Learned estimates of DFT results for possibly hypothetical materials (not simulated directly)

Ca2YAgS4 (space group P2/m, No. 10)
functional: ML-r²SCAN+rVV10
remark: without LO-TO splitting
highest optical phonon frequency at Γ: 311 cm^-1

Sb dissolved in Cu at 550 K
functional: ML-r2SCAN
grain-boundary segregation free energy ΔG_seg: -0.73 eV